We used a machine-learned model to estimate what the named method would give for every value below; these are not calculations or measurements. Some random noise has been added.

The value we adopt for the surrogate r²SCAN interface segregation energy (lowest-energy interface site minus semiconductor bulk site) of a substitutional S atom at the interface that Si(111) forms with La (remark: an idealized interface) is -2.0 eV.
We report the surrogate r2SCAN+rVV10 interfacial work of separation for the Cu(111)/Sc-terminated aluminium diboride-type ScB2(0001) interface with F at an areal density of 10.4 nm^-2 (remark: this method has passed no lab check, and failed one on pairs that react) as about 0.5 J m-2.
In the case of MgB-terminated aluminium diboride-type MgB2(10-14) coated with Bi(0001), with 4.9 atoms/nm² of B at the boundary (remark: not checked against measurements), the separation energy per unit area (after relaxation, impurity kept on the side that minimizes the energy) from surrogate r²SCAN is about 0.4 J m-2.
Within the surrogate HSE06 approximation, the E_bind (neutral defects, positive means attraction) for the arsenic-platinum pair (As_O–Pt_i) in tetragonal stannous oxide takes the value 0.8 eV.
